Machine-learning estimates, not calculations

formula  functional  remark  work of separation [J m-2]
film of cubic C (110) on Pr$_{2}$O$_{2}$Te (103)  ML-estimated r2SCAN+rVV10  -  1.41
film of Pt$_{2}$Si$_{3}$ (0001) on AlP (111)A  ML-estimated r2SCAN+rVV10  this method failed a lab check: work of separation  2.09
Fe (110) on top of YOF (0001) (rhombohedral oxyfluoride structure)  ML-estimated r2SCAN+rVV10  this method failed a lab check: a work of adhesion's change between two substrates  0.63
film of ZrGe$_{2}$ (001) on Sc$_{5}$Ge$_{3}$ (10$\bar{1}$0)  ML-estimated r2SCAN+rVV10  -  2.61
film of NiS (02$\bar{2}$1) on HgCdTe$_{2}$ (100) [zincblende (110)]  ML-estimated r2SCAN+rVV10  this method failed a lab check: work of separation  0.51
film of ErSb (100) on AcOCl (001)  ML-estimated r2SCAN+rVV10  this method failed a lab check: work of separation  0.83
film of PaAs (100) on PtGe$_{2}$ (110)  ML-estimated r2SCAN+rVV10  -  1.72
Ta(110) on Zr-ended CaZrO3(010) (orthorhombic perovskite structure)  ML-estimated r2SCAN+rVV10  this method failed a lab check: a work of adhesion's change between two substrates  2.26